Sc3PdH4 (P4/mmm, No. 123) by ML-r²SCAN -> predicted bandgap energy 0.00 eV
N20H14S2 (P-1, No. 2) by ML-r2SCAN+rVV10 -> predicted bandgap energy 3.84 eV
Tl2Ba2GeSe5 (I4/m, No. 87) by ML-vdW-DF-cx -> predicted bandgap energy 0.72 eV
C16H14INO (P21, No. 4) by ML-r2SCAN+rVV10 -> predicted bandgap energy 3.11 eV
Zr4Fe7PtN7 (I-4m2, No. 119) by ML-r²SCAN -> predicted bandgap energy 0.00 eV
Ga3AsS3 (Pmn21, No. 31) by ML-r2SCAN+rVV10 -> predicted bandgap energy 1.51 eV
C6H5N3O (P21/c, No. 14) by ML-r2SCAN+rVV10 -> predicted bandgap energy 2.95 eV
LaMoGe (P4/nmm) by ML-r²SCAN -> predicted bandgap energy 0.00 eV
C8H6GeO3 (P21/c) by ML-r2SCAN+rVV10 -> predicted bandgap energy 3.42 eV
TlLiFe2Se4·H2O (P41) by ML-r²SCAN -> predicted bandgap energy 0.89 eV
NiUV2O9 (P21/c) by ML-r²SCAN -> predicted bandgap energy 1.71 eV
Cs4MgZn2Sn2F14 (C2, No. 5) by ML-r²SCAN -> predicted bandgap energy 4.15 eV